Estimates, from a fitted model

# ML-estimated bandgap [eV]; ML-estimated Vickers hardness [HV]; ML-estimated energy of formation [eV/at.]; ML-estimated volume per atom [Å^3]
C$_{0.96}$Si$_{0.04}$: 4.5 7934 0.01 6.47
NaGe3As3: 1.6 280 -0.20 24.5
Lu$_2$S$_{2.7}$Se$_{0.3}$: 2.8 410 -2.3 23.6
K3Ga2.55Al0.45Ge7S20: 3.2 330 -0.8 24.0
La$_5$Mo$_2$O$_{12}$: 1.1 735 -3.2 15.04
In1.48Ga0.4Sb0.112S3: 2.4 260 -0.75 23.6
Ga0.92In0.08Se: 2.0 170 -0.8 24.7
AuIO: 1.2 180 -0.11 22.7
KCsBr2: 6.9 11 -2.1 40.1
Ca$_7$Zn$_2$Cd$_3$P$_8$: 1.8 470 -1.0 22.5
Rb$_2$Zn$_3$S$_4$O$_{12}$: 5.5 270 -1.7 16.39
thallium(I) pyrophosphate (Tl$_4$P$_2$O$_7$): 3.7 180 -1.8 17.97
Co$_2$NF: 2.1 598 -0.78 10.30
MgW$_{0.25}$Mo$_{0.75}$B$_2$O$_7$: 3.8 623 -2.5 12.03
MgSnAs$_2$: 1.1 370 -0.37 27.1
Sc0.8V0.2N0.81O0.16: 1.3 1600 -2.2 11.32